Calculated results with some random noise added

formula & symmetry & system & functional & result \\
\hline
α-aluminum(III) oxide & - & $\mathrm{Ga_{Al}}$-$\mathrm{N_{O}}$ associate & approximate HSE & pairing energy for $\mathrm{Ga_{Al}}^{×}$ + $\mathrm{N_{O}}^{••}$ ⇌ ($\mathrm{Ga_{Al}}$–$\mathrm{N_{O}}$)$^{••}$ (positive if bound) 0.02 eV \\
monoclinic hafnium(IV) oxide & P2$_{1}$/c & $\mathrm{Lu_{Hf}}$-$\mathrm{Ta_{Hf}}$ associate & approximate HSE & pairing energy for Fermi level at the host's own trapped hole's level (positive if bound) -0.19 eV \\
cubic carbon & Fd$\bar{3}$m & $\mathrm{Sn_{C}}$-$\mathrm{H_{i}}$ associate & approximate HSE & pairing energy for $\mathrm{Sn_{C}}^{×}$ + $\mathrm{H_{i}}$′ ⇌ ($\mathrm{Sn_{C}}$–$\mathrm{H_{i}}$)′ (positive if bound) -0.29 eV \\
gallium mononitride & - & $\mathrm{Cd_{Ga}}$-$\mathrm{In_{Ga}}$ associate & approximate HSE & pairing energy for $\mathrm{Cd_{Ga}}^{×}$ + $\mathrm{In_{Ga}}^{×}$ ⇌ ($\mathrm{Cd_{Ga}}$–$\mathrm{In_{Ga}}$)$^{×}$ (positive if bound) 0.02 eV \\